compound; space group; system; method; remark; result
GaPt6Hf; P4/mmm; -; ML-r2SCAN; -; elastic modulus (E) 235 GPa
lithium metaniobate; Pca21; -; ML-r2SCAN; -; bulk modulus under hydrostatic loading 100 GPa
Pb21Mo8Cu2Cl14O33; Amm2; -; ML-r2SCAN; -; estimated lowest direct bandgap including spin-orbit interaction 0.98 eV
VHf5Ni24O36; P-1; -; ML-r²SCAN0; -; magnetic polarization J 0.029 T
VBeCs2S4; Fddd; -; ML-r²SCAN+rVV10; -; V/N 28.6 Å3/atom
Ir3SrBa2O12; P21/c; -; ML-r2SCAN; -; constant-volume specific heat capacity at 298 K 0.312 J/(g K)
octalithium plumbate; R-3; sulfur-on-oxygen substitution, in the growth limit that most favours this defect; ML-r²SCAN with HSE06 band edges; further charges may be stable; E_form at the VBM (q = -1) 7.45 eV
ReAgO2F4; P-421m; -; ML-r²SCAN+rVV10; -; DOS effective mass m*_DOS (holes) 18.1 m₀
ScLiTeS; P3m1; -; ML-r²SCAN+rVV10 shifted to the HSE06 gap; -; direct optical absorption onset E_onset at 10 μm⁻¹ 2.66 eV
SnK8Cs21F31; Cmmm; -; ML-HSE06; -; estimated lowest direct bandgap including spin-orbit interaction 4.56 eV
Al4Au2Pd; Cmmm; -; ML-r2SCAN; -; volume-normalized absorption cross section of a small nanosphere in water (700–1350 nm) 5.48 μm²/μm³
Pm-3m ScAl3(111) on F-43m LiZnP(110); -; -; ML-r²SCAN+rVV10 with HSE06 band edges; this method failed a lab check; φ_Bp 1.04 eV
BaPd2F11; I4/mcm; -; ML-r2SCAN; -; interband ε_2 at 5 eV 1.67
SbPO3 (010); P21/c; -; ML-r²SCAN+rVV10; -; estimated E_g(surface) 3.93 eV
YSeO3Cl; Pnma; -; ML-r2SCAN; -; DOS effective mass m*_DOS (holes) 8.3 m₀
Hg3Ca3Sb4; I-43d; T/K = 300; ML-r2SCAN; -; phonon frequency below which 50% of the heat is carried 20.1 cm-1